Values estimated by a neural network (not simulated directly):

We ran ML-DFT-r2SCAN on La5NiZn2 (Pbam, #55) and found that its plasma frequency ωp is 2.2 eV. When CaPd2Ga (P63/mmc) is calculated with ML-DFT-r2SCAN, the plasma frequency ωp is 5.8 eV. When Sr2ScIrO6 (Fm-3m) is calculated with ML-DFT-r2SCAN, the plasma frequency ωp is 2.3 eV. When AgMnZn4S8 (R3m, #160) is calculated with ML-DFT-r2SCAN, the plasma frequency ωp is 1.6 eV. We ran ML-r2SCAN+rVV10 on Pr2Cd3Sb4 (P3m1) and found that its plasma frequency ωp is 1.0 eV. We ran ML-DFT-r2SCAN on La4RhSn8 (Pmm2) and found that its plasma frequency ωp is 3.1 eV. When Y2CuAg3 (P4mm) is calculated with ML-DFT-r2SCAN, the plasma frequency ωp is 4.2 eV. When BaCu2Sn2 (I4/mmm) is calculated with ML-DFT-r2SCAN, the plasma frequency ωp is 5.3 eV.